At the ML-r2SCAN level, ordered Hf₀.₅Ti₀.₅IrAs in Pm (remark: without LO-TO splitting) shows a highest zone-center phonon frequency of 260 cm⁻¹. According to ML-r2SCAN+rVV10, BiSbSe in Pnma (remark: without LO-TO splitting) has a highest zone-center phonon frequency of 185 cm⁻¹. At the ML-r2SCAN+rVV10 level, Nb₇O₁₂F₉ in R3 (remark: without LO-TO splitting) shows a highest zone-center phonon frequency of 923 cm⁻¹. According to ML-r2SCAN+rVV10, IrSbSe in P213 (remark: without LO-TO splitting) has a highest zone-center phonon frequency of 246 cm⁻¹. According to ML-r2SCAN+rVV10, Al₂OTe₂ in I4₁md (remark: without LO-TO splitting) has a highest zone-center phonon frequency of 729 cm⁻¹. According to ML-HSE06, Y₃HfAu₃O₁₁ in P2₁/m (remark: without LO-TO splitting) has a highest zone-center phonon frequency of 738 cm⁻¹. At the ML-r2SCAN level, ordered HfAl₀.₅Ga₁.₅N₃ in Amm2 (remark: without LO-TO splitting) shows a highest zone-center phonon frequency of 755 cm⁻¹. According to ML-r2SCAN, Ni₃W₂O₈(TeO₃) in C2/m (remark: without LO-TO splitting) has a highest zone-center phonon frequency of 963 cm⁻¹. At the ML-r2SCANh level, BeMo₃O₇ in R3 (remark: without LO-TO splitting) shows a highest zone-center phonon frequency of 874 cm⁻¹. According to ML-r2SCAN, Cs(TeO3)F in P21/c (remark: without LO-TO splitting) has a highest zone-center phonon frequency of 845 cm⁻¹. At the ML-r2SCAN level, TaNi₂Cu in I4/mmm (remark: without LO-TO splitting) shows a highest zone-center phonon frequency of 248 cm⁻¹. At the ML-r2SCAN level, Zr(CO₃)₂ in P2₁/c (remark: without LO-TO splitting) shows a highest zone-center phonon frequency of 1616 cm⁻¹.